According to ML-DFT (r2SCAN), a neutral C vacancy in Ti2Mo2C3 (R-3m) (C-rich) has an E<sub>f</sub> of 0.7 eV.

At the ML-DFT (r2SCAN) level, a neutral vacant Si site in Ba<sub>2</sub>CuO<sub>7</sub>Si<sub>2</sub> (P-42<sub>1</sub>m) (Si-rich) shows an E<sub>f</sub> of 11.8 eV.